Estimated by a model fitted to DFT

Crystal  Theory  Remark  Result
CuZn(110)/B-terminated aluminium diboride-type NbB<sub>2</sub>(0001) stack  ML-estimated r²SCAN+rVV10  this method has passed no lab check, and failed one on pairs that react  interfacial cleavage energy 2.8 J m-2
film of NiSb<sub>2</sub>(101) [Pnnm] on AlAs(100) [F-43m]  ML-estimated r²SCAN+rVV10  this method failed a lab check: work of separation  work of separation (WoS) 1 J m-2
film of IrP<sub>3</sub>(110) [Im-3] on NaCl(110) [Fm-3m]  ML-estimated r²SCAN+rVV10  -  work of separation (WoS) 0.9 J m-2
Pm-3m YZn(110) on Fd-3m HfMo2(110)  ML-estimated r²SCAN+rVV10  -  work of separation (WoS) 3.2 J m-2
film of HgF<sub>2</sub>(110) [Fm-3m] on SrSnO<sub>3</sub>(010) [Pnma]  ML-estimated r²SCAN+rVV10  -  work of separation (WoS) 1.6 J m-2
film of Sr(0001) [P6<sub>3</sub>/mmc] on Ac<sub>2</sub>O<sub>3</sub>(0001) [P-3m1]  ML-estimated r²SCAN+rVV10  this method failed a lab check: work of separation  work of separation (WoS) 0.9 J m-2
film of TaSe<sub>3</sub>(001) [P2<sub>1</sub>/m] on RbCaF<sub>3</sub>(110) [Pm-3m]  ML-estimated r²SCAN+rVV10  this method failed a lab check: work of separation  work of separation (WoS) 0.4 J m-2
P63/mmc Cd(0001) on Fd-3m La2Zr2O7(110)  ML-estimated r²SCAN+rVV10  this method failed a lab check: work of separation  work of separation (WoS) 0.5 J m-2
film of Ti(0001) [P6<sub>3</sub>/mmc] on Mo(100) [Im-3m]  ML-estimated r²SCAN+rVV10  -  work of separation (WoS) 5.3 J m-2
Fm-3m LaTe(100) on Fm-3m Rh2P(111)  ML-estimated r²SCAN+rVV10  -  work of separation (WoS) 2.1 J m-2
film of HfB<sub>2</sub>(11-20) [P6/mmm] on WN(10-10) [P-6m2]  ML-estimated r²SCAN+rVV10  -  work of separation (WoS) 2.5 J m-2
Pnma Pt2Ge3(100) on Imma MgB7(001)  ML-estimated r²SCAN+rVV10  this method failed a lab check: work of separation  work of separation (WoS) 3.2 J m-2
Ce(001)/wurtzite-type BeO(11−20) stack  ML-estimated r²SCAN+rVV10  this method failed a lab check: a work of adhesion's change between two substrates  interfacial cleavage energy 1.3 J m-2
film of ZnSiO<sub>3</sub>(100) [C2/c] on La<sub>2</sub>Si<sub>2</sub>O<sub>7</sub>(001) [P2<sub>1</sub>/c]  ML-estimated r²SCAN+rVV10  -  work of separation (WoS) 1.7 J m-2
film of AlGaN<sub>2</sub>(100) [Pmc2<sub>1</sub>] [wurtzite (11-20)] on BaBr<sub>2</sub>(001) [Pnma]  ML-estimated r²SCAN+rVV10  -  work of separation (WoS) 0.5 J m-2
film of GaGeTe(0001) [R-3m] on RaF<sub>2</sub>(111) [Fm-3m]  ML-estimated r²SCAN+rVV10  -  work of separation (WoS) 0.5 J m-2
film of V<sub>3</sub>Si(100) [Pm-3n] on Ba<sub>2</sub>Nb<sub>5</sub>O<sub>9</sub>(001) [P4/mmm]  ML-estimated r²SCAN+rVV10  -  work of separation (WoS) 2.1 J m-2
film of MnPt(110) [P4/mmm] on Mo(111) [Im-3m]  ML-estimated r²SCAN+rVV10  -  work of separation (WoS) 3.9 J m-2
film of YbSi<sub>2</sub>(10-11) [P6/mmm] on Rb<sub>2</sub>S<sub>3</sub>(100) [Cmc2<sub>1</sub>]  ML-estimated r²SCAN+rVV10  this method failed a lab check: work of separation  work of separation (WoS) 0.9 J m-2
film of PdCoO<sub>2</sub>(01-12) [R-3m] on Mo<sub>2</sub>C(101) [Pbcn]  ML-estimated r²SCAN+rVV10  -  work of separation (WoS) 3 J m-2
film of MgF<sub>2</sub>(110) [P4<sub>2</sub>/mnm] on InGaN<sub>2</sub>(010) [Pmc2<sub>1</sub>] [wurtzite (10-10)]  ML-estimated r²SCAN+rVV10  -  work of separation (WoS) 0.6 J m-2
film of RuAl(110) [Pm-3m] on AlF<sub>3</sub>(01-12) [R-3c]  ML-estimated r²SCAN+rVV10  this method failed a lab check: work of separation  work of separation (WoS) 0.4 J m-2
P63/mmc Ta2GaC(0001) on Pm-3m YMg(100)  ML-estimated r²SCAN+rVV10  -  work of separation (WoS) 3.1 J m-2
Au(111)/Ti-terminated 211 MAX-type Ti<sub>2</sub>SnC(0001) stack  ML-estimated r²SCAN+rVV10  this method has passed no lab check, and failed one on pairs that react  interfacial cleavage energy 3.9 J m-2